Machine-learning estimates, not calculations

ML-predicted HSE06 gives the S_N-V_N pair in hexagonal GaN (remark: shallow levels aren't counted) a E(+2/+1) − E_VBM of 2.43 eV.